{"compound": "La2In2Pt5", "space_group": "Fmmm, no. 69", "method": "ML-DFT (r2SCAN)", "shear modulus [GPa]": 35}
{"compound": "I41/amd Sn(101) on P21/m In6S7(100)", "method": "ML-r2SCAN+rVV10", "remark": "this method failed a lab check", "work of separation [J/m²]": 0.7}
{"compound": "Ca3Ga2Ni5O11", "space_group": "P31m, no. 157", "method": "ML-r2SCAN+U", "hole mass [m_e]": 4}
{"compound": "Cd (0001) coating on LaInO3 (001)", "method": "ML-r2SCAN+rVV10", "remark": "this method failed a lab check", "work of separation [J/m²]": 0.8}
{"compound": "Gd12P7Se4N", "space_group": "P-3m1, no. 164", "method": "ML-DFT (r2SCAN)", "shear modulus [GPa]": 57}
{"compound": "La16Zn20SbP3", "space_group": "C2, no. 5", "method": "ML-hybrid DFT (HSE06)", "estimated band gap [eV]": 0.0}
{"compound": "Cu2TiSe3", "space_group": "C2/m, no. 12", "system": "Zn_Ti center", "method": "ML-r2SCAN with HSE06 band edges", "remark": "further charges may be stable", "transition level above valence band (0/-1) [eV]": 0.1}
{"compound": "SrCaSe2", "space_group": "P4/nmm", "system": "La on Ca's site", "method": "ML-DD-RSH-CAM", "remark": "further charges may be stable", "transition level above valence band (+1/0) [eV]": 3.5}
{"compound": "glassy Ga0.36Sn0.33In0.31O1.665", "method": "ML-r2SCAN+rVV10", "remark": "a learned potential made the glass", "density [g/cm³]": 6.3}
{"compound": "C16H12N2O6Zn", "space_group": "P-1, no. 2", "method": "ML-r2SCAN+rVV10", "hole mass [m_e]": 10}
{"compound": "LuV6CrO18", "space_group": "P63/mmc, no. 194", "system": "Mn_Cr center, Δμ at the growth limit of lowest defect ΔHf", "method": "ML-r2SCAN with HSE06 band edges", "remark": "further charges may be stable", "formation energy with Fermi level in mid gap [eV]": 0.2}
{"compound": "Pt3Al5", "space_group": "R-3m", "system": "(10-14) surface", "method": "ML-DFT (r2SCAN)", "surface energy [J/m2]": 1.4}